Surrogate-model predictions

| crystal | method | remark | work of separation [J/m²] |
|---|---|---|---|
| cubic SrTl(110)/tetragonal BaSrTi2O6(100) [perovskite (110)] | ML-r2SCAN+rVV10 | this method failed a lab check: work of separation | 1.53 |
| monoclinic Pd5B2(100)/hexagonal MoS2(0001) | ML-r2SCAN+rVV10 | this method failed a lab check: work of separation | 1.28 |
| hexagonal GaS(0001)/cubic ScPdSb(100) | ML-r2SCAN+rVV10 | - | 0.52 |
| P4/mcc NbTe4(100) on Pm-3m YZn(110) | ML-r2SCAN+rVV10 | - | 1.82 |
| tetragonal TiH2(112)/cubic MgPd(110) | ML-r2SCAN+rVV10 | - | 2.3 |
| rhombohedral HgIn(01-12)/tetragonal TiAl3(101) | ML-r2SCAN+rVV10 | - | 2.07 |
| tetragonal HfH2(101)/monoclinic NbTe2(20-1) | ML-r2SCAN+rVV10 | - | 0.95 |
| cubic Li2Se(110)/rhombohedral Ba2BiSbO6(11-20) | ML-r2SCAN+rVV10 | - | 0.82 |
| Chevrel-phase Mo3Te4(01-12)/cubic BaZrO3(110) | ML-r2SCAN+rVV10 | this method failed a lab check: work of separation | 0.63 |
| Pm-3m ZrRu(110) on F-43m AlAs(110) | ML-r2SCAN+rVV10 | this method failed a lab check: work of separation | 2.68 |
| CuZn(110) coating on rutile-type IrO2(110) | ML-r2SCAN+rVV10 | this method has passed no lab check, and failed one on pairs that react | 2.47 |
| Ru(0001) coating on Si-terminated A15-type V3Si(111) | ML-r2SCAN+rVV10 | this method has passed no lab check, and failed one on pairs that react | 4.83 |
| F-43m InSb(100) on Pn-3m SiC2N4(100) | ML-r2SCAN+rVV10 | - | 1.5 |
| F-43m NbRuSb(100) on Pa-3 RuSe2(100) | ML-r2SCAN+rVV10 | - | 2.27 |
| Ir(001) coating on wurtzite-type GaN(10−10) | ML-r2SCAN+rVV10 | this method failed its lab check | 3.02 |
| perovskite NdRhO3(001)/hexagonal SrP(10-10) | ML-r2SCAN+rVV10 | - | 2.37 |